A fitted model's guesses for real and hypothetical materials (not calculations)

Formula	Functional	Remark	Estimated optical band gap E$_{g}$ from the Tauc plot [eV]
amorphous zinc magnesium oxynitride (Mg/(Zn+Mg) = 0.04, N/(N+O) = 0.7)	ML-r2SCAN with HSE06's shift	a learned potential made the glass; this method failed a lab check	1.80
amorphous silicon calcium oxynitride (Ca/(Si+Ca) = 0.17, N/(N+O) = 0.12)	ML-r2SCAN with HSE06's shift	a learned potential made the glass; this method failed a lab check	6.10
amorphous silicon barium oxynitride (Ba/(Si+Ba) = 0.08, N/(N+O) = 0.16)	ML-r2SCAN with HSE06's shift	a learned potential made the glass; this method failed a lab check	5.79
amorphous Ge89Si11 oxide	ML-r2SCAN with HSE06's shift	a learned potential made the glass; this method failed a lab check	5.04